Surrogate-model predictions

1. Fd-3m ZrMo2(111) on P212121 BaSiO3(001): surrogate r²SCAN+rVV10 (remark: this method failed a lab check: work of separation) work of separation W_sep 1.6 J m-2
2. PtSn2(110) [Fm-3m] covered by Rh(110) [Fm-3m]: surrogate r²SCAN+rVV10 work of separation W_sep 3.4 J m-2
3. ZrRu(110) [Pm-3m] covered by SrAg5(10-10) [P6/mmm]: surrogate r²SCAN+rVV10 work of separation W_sep 2.4 J m-2
4. I4/m Nb5Se4(110) on Fm-3m Ni(100): surrogate r²SCAN+rVV10 work of separation W_sep 2.5 J m-2
5. NbPd3(001) [I4/mmm] covered by ZrAl3(001) [I4/mmm]: surrogate r²SCAN+rVV10 work of separation W_sep 5.2 J m-2
6. R-3m NaRhO2(10-14) on C2/m MgV2O6(001): surrogate r²SCAN+rVV10 work of separation W_sep 1.3 J m-2
7. Fm-3m Co(100) on P-3m1 Ta2C(01-11): surrogate r²SCAN+rVV10 work of separation W_sep 4.4 J m-2
8. V3Sn(100) [Pm-3n] covered by Tm(10-10) [P6_3/mmc]: surrogate r²SCAN+rVV10 work of separation W_sep 3 J m-2
9. NdHg(110) [Pm-3m] covered by TaAs(103) [I4_1md]: surrogate r²SCAN+rVV10 work of separation W_sep 1.9 J m-2
10. Cmme Pb2OClF(010) on I4/mmm Sr3Ti2O7(001): surrogate r²SCAN+rVV10 work of separation W_sep 0.3 J m-2
11. Th3P4(110) [I-43d] covered by CuAl2(211) [I4/mcm]: surrogate r²SCAN+rVV10 (remark: this method failed a lab check: work of separation) work of separation W_sep 1.9 J m-2
12. Ti2AlN(0001) [P6_3/mmc] covered by Hf(10-11) [P6_3/mmc]: surrogate r²SCAN+rVV10 work of separation W_sep 4.2 J m-2